Properties predicted by machine learning for real and hypothetical materials (not calculations)

Task: estimate the ML model of a dielectric-dependent hybrid + SOC result for β-Al1.25In0.25Ga0.5O3/β-Al0.25Ga1.75O3 on β-Ga2O3(001) (remark: this method failed a lab check).
Answer: valence band offset (first layer relative to the second layer) -0.2 eV

Q: What does an ML model of a dielectric-dependent hybrid + SOC give for the interface of NaNbO₃ with NaTaO₃ on PbZr₀.₂₅Ti₀.₇₅O₃(001) (remark: this method failed a lab check)?
A: The valence band offset (first layer relative to the second layer) is 0.2 eV.

Task: estimate the ML model of a dielectric-dependent hybrid + SOC result for the interface of BaSnO₃ with SrHfO₃ on SrTiO₃(001) (remark: this method failed a lab check).
Answer: valence band offset (first layer relative to the second layer) -0.3 eV

Q: What does an ML model of a dielectric-dependent hybrid + SOC give for the interface of La₀.₅Y₀.₅Al₀.₂₅In₀.₇₅O₃ with LaGaO₃ on AgNbO₃(001) (remark: this method failed a lab check)?
A: The valence band offset (first layer relative to the second layer) is 0.2 eV.